Provenance: each value below was estimated by a machine-learned model emulating the named method, and none was calculated or measured. Some random noise has been added.

ML-r2SCAN predicts the segregation energy per atom (most stable interface position minus a position inside the semiconductor) for an interface between HfTiO4 and Si(001) containing a substitutional Zn atom (remark: an idealized interface; a learned potential made the glass) to be about -0.2 eV.
For Ga substituting for Si at the plane of contact between NbSi2 and SiGe(001) (remark: an idealized interface), the ML-r2SCAN interface segregation energy (referenced to the dopant inside the semiconductor, negative if the best interface site attracts it) is -0.5 eV.
In this work, the solute segregation energy (energy with the dopant at its preferred interface site less that with it in the semiconductor) for substitutional Ge located at the Si(110)/Mo3Ga boundary (remark: an idealized interface) at the ML-r2SCAN level is about -0.2 eV.
The entry for an interstitial Ni atom at the interface that Ge(001) forms with Ti (hcp) (remark: an idealized interface) records the ML-r2SCAN segregation energy (final minus initial energy as the dopant leaves the semiconductor interior for the best interface site) as about -2.8 eV.
Applied to interstitial C at the junction of Sn0.6Zn0.4O1.6 and Si(001) (remark: an idealized interface; a learned potential made the glass), ML-r2SCAN gives the interfacial dopant segregation energy as -0.30 eV.
Property: interfacial segregation energy; system: a substitutional B atom located at the SiGe(110)/NiSi2 boundary (remark: an idealized interface); ML-r2SCAN value: about -0.59 eV.
For Pt at an interstitial site at the Si(110) face beneath a layer of TiB (remark: an idealized interface), the ML-r2SCAN best-site segregation energy is -1.7 eV.
Question: For an interface between Ti3Cu4 (relaxed from COD 1525233) and Ge(001) containing the Mo_i defect (remark: an idealized interface), what is the energy of segregation (dopant at the optimal interface site minus dopant in the semiconductor) in ML-r2SCAN? Answer: -3.1 eV.
ML-r2SCAN puts the solute segregation energy (energy with the dopant at its preferred interface site less that with it in the semiconductor) for an extra Al atom between lattice sites at the plane of contact between Gd3Si5 and Ge(110) (remark: an idealized interface) at -2.19 eV.
Based on ML-r2SCAN, the segregation energy (dopant energy at the best interface site minus that inside the semiconductor) for interstitial Co sitting between the NiGe film and the Ge(111) surface (remark: an idealized interface) is estimated at -2.3 eV.
Note on the Mn interstitial at the interface of YCu2 (relaxed from COD 2310298) on Ge(001) (remark: an idealized interface): segregation energy (energy change on moving the dopant from inside the semiconductor to its most stable interface site) with ML-r2SCAN is -3.48 eV.
The short answer is that the ML-r2SCAN interfacial segregation energy for the Cr (bcc)/Si(111) interface with an extra O atom between lattice sites (remark: an idealized interface) is about -0.3 eV.
The entry for N on the Si sublattice at the SiGe(001) face beneath a layer of CaGe (CrB type) (remark: an idealized interface) records the ML-r2SCAN best-site segregation energy as -0.3 eV.
In this work, the segregation energy (best interface site versus semiconductor bulk, negative values favour pile-up) for Hf2Cu (relaxed from COD 1524980) on Si(110) with Al substituting for Si at the interface (remark: an idealized interface) at the ML-r2SCAN level is -1.52 eV.
In ML-r2SCAN, the segregation energy (final minus initial energy as the dopant leaves the semiconductor interior for the best interface site) associated with the Pd5In3/Si(111) heterointerface hosting the P_Si substitutional defect (remark: an idealized interface) is about -1.0 eV.
